1. Be3Zr4 (space group P63/m): ML-DFT (r2SCAN) ωp 2.60 eV
2. CaSi9Ga2 (space group I41/amd): ML-DFT (r2SCAN) ωp 2.09 eV
3. Sm3Ni2Si3 (space group Cmcm): ML-DFT (r2SCAN) ωp 2.43 eV
4. RbPdU2Se4 (space group Cmcm): ML-DFT (r2SCAN) ωp 0.91 eV